Properties predicted by machine learning for materials that may not exist:

Pb9S3Sb2Se9 (space group No. 63), S_Se by ML-HSE06 (remark: further charges may be stable) => (+1/0) level relative to the valence band maximum 0.01 eV
Al4S7Sn (space group No. 31), In_Al by ML-r²SCAN+rVV10 with HSE06 band edges (remark: further charges may be stable) => (+1/0) level relative to the valence band maximum 0.43 eV
In3Ga9Se16S4 (space group P1), Tm on S's site by ML-r²SCAN with HSE06 band edges (remark: further charges may be stable; 4f levels left out) => (+1/0) level relative to the valence band maximum 1.51 eV
Cu3NiO6Pd2 (space group No. 98), Cu_i by ML-r²SCAN with HSE06 band edges (remark: further charges may be stable) => (+1/0) level relative to the valence band maximum 1.97 eV
AgCd2InS4 (space group No. 121), C_S by ML-HSE06 (remark: further charges may be stable) => (+1/0) level relative to the valence band maximum 0.64 eV
MoN3Y (space group No. 11), Mo_Y by ML-HSE06 (remark: further charges may be stable) => (+1/0) level relative to the valence band maximum 1.84 eV
Li3InP2 (space group I-42d), P vacancy by ML-DD-RSH-CAM (remark: further charges may be stable) => (+1/0) level relative to the valence band maximum 1.40 eV
Ca5Al2P6 (space group Pbam), Ge on P's site by ML-HSE06 (remark: further charges may be stable) => (+1/0) level relative to the valence band maximum 0.14 eV
AlCl4Cu (space group No. 112), In_Cu by ML-r²SCAN with HSE06 band edges (remark: further charges may be stable) => (+1/0) level relative to the valence band maximum 1.53 eV
AlGaO3 (space group No. 33), Ge_Al by ML-HSE06 (remark: further charges may be stable) => (+1/0) level relative to the valence band maximum 5.13 eV
MgSe (space group Fm-3m), F on Se's site by ML-HSE06 (remark: further charges may be stable) => (+1/0) level relative to the valence band maximum 2.63 eV
Nb2Ru3Si2 (space group No. 160), Va_Si by ML-HSE06 (remark: further charges may be stable) => (+1/0) level relative to the valence band maximum 0.41 eV
Cd2GeSnAs4 (space group I-4), Ge on Cd's site by ML-HSE06 (remark: further charges may be stable) => (+1/0) level relative to the valence band maximum 0.40 eV
N4Sn3 (space group No. 227), Si_N by ML-r²SCAN with HSE06 band edges (remark: further charges may be stable) => (+1/0) level relative to the valence band maximum 1.63 eV
Ba3Sn2 (space group P43212), Cr on Sn's site by ML-DD-RSH-CAM (remark: further charges may be stable) => (+1/0) level relative to the valence band maximum 0.10 eV
Sn3GeO8 (space group Immm), F on O's site by ML-HSE06 (remark: further charges may be stable) => (+1/0) level relative to the valence band maximum 2.88 eV